{"compound": "Sr3SmRhO6", "space_group": "No. 167", "system": "vacancy-mediated strontium self-diffusion, ion charge: 2, path: the easiest", "method": "ML-r²SCAN on a learned potential's paths", "migration energy barrier [eV]": 1.7}
{"compound": "PtAl2 on Si(111), with segregated Li", "method": "ML-r²SCAN with HSE06 band edges", "remark": "this method failed a lab check", "n-type barrier height [eV]": 0.7}
{"compound": "Na4WMoO8", "space_group": "No. 8", "method": "ML-DFT-r2SCAN", "electron effective mass m* [m0]": 10}
{"compound": "MnRhP", "space_group": "P-62m", "system": "Mn and Rh on each other's sites, charge: 0", "method": "ML-DFT-r2SCAN", "site-exchange energy for two neighboring atoms [eV]": 0.7}